Machine-learning estimates, not calculations

1. rhombohedral LaAlO3, complex of an As_La substitution and Ge on the La site: ML-estimated HSE06 neutral binding energy 0.71 eV
2. β-Ga2O3, F_i defect and Fe at a site normally held by Ga on neighbouring sites: estimated HSE06 energy gain upon Fe_Ga(-1) + F_i(-1) → Fe_Ga–F_i(-2) -0.13 eV
3. diamond cubic Si, interstitial O beside an extra, interstitial Co atom: ML-estimated HSE06 binding energy for Co_i(0) + O_i(0) → Co_i–O_i(0) 0.39 eV
4. anatase TiO2, Zn replacing a Ti atom beside a Be atom occupying a Ti site: ML-estimated HSE06 (remark: shallow levels aren't counted) location of ε(+1/0) above the valence band edge 0.76 eV
5. zinc-blende InP (F-43m), Mn_i interstitial beside an extra, interstitial Be atom: ML-predicted HSE06 pair binding energy for a Fermi level at the valence band's top -0.85 eV
6. theta-Al2O3, Ga atom occupying an Al site paired with Ti in place of one Al atom: estimated HSE06 binding energy (positive if they attract) (Fermi level at the conduction band's bottom) 0.09 eV
7. monoclinic ZrO2, Cr atom at an interstitial site with charge +1: ML-HSE06 migration barrier 2.73 eV
8. cuprite Cu2O, substitutional Nb on the Cu sublattice next to Ta replacing a Cu atom: ML-HSE06 (remark: shallow levels aren't counted) E(+4/+3) − E_VBM 0.11 eV
9. WSe2 (P63/mmc), interstitial La atoms carrying total charge +3, bulk 2H: ML-predicted r2SCAN rate-limiting migration barrier 1.62 eV
10. wurtzite BeO, C on the Be site paired with a vacant Be site: estimated HSE06 (remark: shallow levels aren't counted) E(-4/-6) − E_VBM 9.31 eV
11. wurtzite AlN, substitutional Si on the Al sublattice beside a Nb atom occupying an Al site: ML-estimated HSE06 binding energy (positive if they attract) (Nb_Al(-2) + Si_Al(+1) → Nb_Al–Si_Al(-1)) 1.37 eV
12. α-quartz GeO2 (P3121), Mg occupying one Ge site paired with C at a site normally held by Ge at nearest-neighbour distance: estimated HSE06 (remark: shallow levels aren't counted) transition level for +2/+1 relative to the VBM 0.61 eV
13. monoclinic HfO2, F_O-Na_i complex: estimated HSE06 (remark: shallow levels aren't counted) ε(-1/-2) referenced to the valence band edge 5.63 eV
14. zinc-blende BN, hafnium in place of one boron atom next to oxygen on the nitrogen site: estimated HSE06 binding energy (positive if they attract) (Hf_B(-1) + O_N(-1) → Hf_B–O_N(-2)) 3.32 eV
15. zircon, ZrSiO4, Ba on Zr's site next to N on O's site: ML-estimated HSE06 (remark: shallow levels aren't counted) transition level above valence band (+1/-1) 2.13 eV
16. MgO (Fm-3m), nearest-neighbour configuration of an interstitial Li atom and Hf on the Mg sublattice: ML-estimated HSE06 (remark: shallow levels aren't counted) transition level for +3/+2 relative to the VBM 4.78 eV